Within ML-r²SCAN+rVV10 with HSE06 band edges, Ni(Sn) in ordered Sn0.5Ge0.5Te (R3m) (remark: further charges may be stable) is found to have a (0/-1) thermodynamic transition level above the valence band edge of 0.0 eV.